Surrogate-model predictions

formula & space group & case & functional & remark & result \\
\hline
Ge & - & P-Zn pair (P$_\text{Ge}$–Zn$_\text{Ge}$) & ML-estimated DFT-HSE06 & - & binding energy for P$_\text{Ge}$ (q = +1) + Zn$_\text{Ge}$ (q = -2) ⇌ (P$_\text{Ge}$–Zn$_\text{Ge}$) (q = -1) (positive = bound) 0.9 eV \\
C-type Sc$_2$O$_3$ & - & Si-C pair (Si$_\text{Sc}$–C$_\text{i}$) & estimated DFT-HSE06 & shallow levels aren't counted & E(+1/-1) - E$_{VBM}$ 3.71 eV \\
β-Ga$_2$O$_3$ & C2/m, monoclinic & P-H pair (P$_\text{O}$–H$_\text{i}$) & surrogate DFT-HSE06 & - & binding energy for neutral defects (positive = bound) 2.56 eV \\
wurtzite GaN & P63mc & Hf on Ga's site next to a vacancy of N & ML-estimated DFT-HSE06 & - & binding energy for Hf$_\text{Ga}$ (q = +1) + V$_\text{N}$ (q = -1) ⇌ (Hf$_\text{Ga}$–V$_\text{N}$) (q = 0) (positive = bound) 1.16 eV \\
Cu & - & Cd–vacancy pair moving on the Cu sublattice & ML-predicted DFT-r2SCAN & - & migration barrier 0.83 eV \\
4H-SiC & - & F-C pair (F$_\text{C}$–C$_\text{i}$) & estimated DFT-HSE06 & - & binding energy for neutral defects (positive = bound) 4.99 eV \\
Si & - & Pt–vacancy pair moving on the Si sublattice, net charge 0 & ML-predicted DFT-r2SCAN & - & migration barrier 1.34 eV \\
alpha-Al$_2$O$_3$ & - & Br-vacancy pair (Br$_\text{O}$–V$_\text{Al}$) & ML-estimated DFT-HSE06 & - & binding energy for n-type limit, E$_F$ = E$_c$ (positive = bound) 1.72 eV \\
monoclinic HfO$_2$ & - & N$_\text{i}$ diffusion, triply negative & estimated DFT-r2SCAN & - & migration barrier 2.29 eV \\
cubic BAs & F-43m & interstitial Cu next to interstitial Fe & ML-DFT-HSE06 & - & binding energy for Cu$_\text{i}$ (q = +1) + Fe$_\text{i}$ (q = 0) ⇌ (Cu$_\text{i}$–Fe$_\text{i}$) (q = +1) (positive = bound) 0.48 eV \\
CuAu-I ordered InGaAs2 & P-4m2 & Na on Ga's site next to Re on Ga's site, an ordered alloy & ML-estimated DFT-HSE06 & - & binding energy for neutral defects (positive = bound) 1.45 eV \\
GaP & - & Br-vacancy pair (Br$_\text{P}$–V$_\text{Ga}$) & ML-DFT-HSE06 & shallow levels aren't counted & E(+1/0) - E$_{VBM}$ 0.26 eV \\
zinc-blende SiGe & F-43m & Be on Si's site next to S on Ge's site, an ordered alloy & estimated DFT-HSE06 & - & binding energy for neutral defects (positive = bound) 3.34 eV \\
h-BN & P6$_3$/mmc, hexagonal & Br-Ni pair (Br$_\text{N}$–Ni$_\text{B}$) & surrogate DFT-HSE06 & shallow levels aren't counted & E(-1/-2) - E$_{VBM}$ 5.04 eV \\
2H-WSe$_2$ & - & Cu-Sr pair (Cu$_\text{W}$–Sr$_\text{W}$) & ML-DFT-HSE06 & - & binding energy for Cu$_\text{W}$ (q = -1) + Sr$_\text{W}$ (q = -1) ⇌ (Cu$_\text{W}$–Sr$_\text{W}$) (q = -2) (positive = bound) 0.99 eV \\
ZnO & - & Cl-Zn pair (Cl$_\text{O}$–Zn$_\text{O}$) & estimated DFT-HSE06 & - & binding energy for Cl$_\text{O}$ (q = +1) + Zn$_\text{O}$ (q = +4) ⇌ (Cl$_\text{O}$–Zn$_\text{O}$) (q = +5) (positive = bound) -1.29 eV \\
monoclinic ZrO$_2$ & - & vacancy-Na pair (V$_\text{O}$–Na$_\text{i}$) & surrogate DFT-HSE06 & shallow levels aren't counted & E(+1/0) - E$_{VBM}$ 4.6 eV \\
rutile TiO2 & P42/mnm & Al on Ti's site next to Ta on Ti's site & ML-predicted DFT-HSE06 & - & binding energy for neutral defects (positive = bound) 2.9 eV \\
zinc-blende ZnS & - & Zr$_\text{i}$ diffusion, doubly positive & ML-predicted DFT-r2SCAN & - & migration barrier 1.26 eV \\
beta-Si$_3$N$_4$ & - & O-Zr pair (O$_\text{N}$–Zr$_\text{Si}$) & ML-estimated DFT-HSE06 & - & binding energy for neutral defects (positive = bound) 1.13 eV \\
ZnSe & - & C-Cl pair (C$_\text{Zn}$–Cl$_\text{Se}$) & surrogate DFT-HSE06 & shallow levels aren't counted & E(+1/-1) - E$_{VBM}$ 1.78 eV \\
CdTe & - & C-vacancy pair (C$_\text{Te}$–V$_\text{Cd}$) & ML-DFT-HSE06 & - & binding energy for C$_\text{Te}$ (q = -2) + V$_\text{Cd}$ (q = -1) ⇌ (C$_\text{Te}$–V$_\text{Cd}$) (q = -3) (positive = bound) -0.52 eV \\
wurtzite AlN & P63mc & As on N's site next to Ti on Al's site & estimated DFT-HSE06 & - & binding energy for As$_\text{N}$ (q = 0) + Ti$_\text{Al}$ (q = -1) ⇌ (As$_\text{N}$–Ti$_\text{Al}$) (q = -1) (positive = bound) 0.68 eV \\
InGaZnO$_4$ & P2/m, monoclinic & Be-Sr pair (Be$_\text{Zn}$–Sr$_\text{In}$), an ordered alloy & surrogate DFT-HSE06 & - & binding energy for n-type limit, E$_F$ = E$_c$ (positive = bound) 0.19 eV \\
α-quartz GeO$_2$ & - & Sn-vacancy pair (Sn$_\text{Ge}$–V$_\text{O}$) & ML-estimated DFT-HSE06 & - & binding energy for neutral defects (positive = bound) 0.73 eV \\
AlAs & - & Ga–vacancy pair moving on the Al sublattice, triply negative & ML-predicted DFT-HSE06 & - & migration barrier 1.95 eV \\
fluorite CaF$_2$ & - & Mg-F pair (Mg$_\text{Ca}$–F$_\text{i}$) & surrogate DFT-HSE06 & - & binding energy for neutral defects (positive = bound) 0.34 eV \\
2H-WS2 & P63/mmc & Be on W's site next to Y on W's site & ML-predicted DFT-HSE06 & - & binding energy for Be$_\text{W}$ (q = 0) + Y$_\text{W}$ (q = 0) ⇌ (Be$_\text{W}$–Y$_\text{W}$) (q = 0) (positive = bound) 1.65 eV \\
zinc-blende GaAs & F-43m & Ba on Ga's site next to interstitial Li & ML-DFT-HSE06 & - & binding energy for E$_F$ = E$_v$ + E$_g$/2 (positive = bound) 0.53 eV \\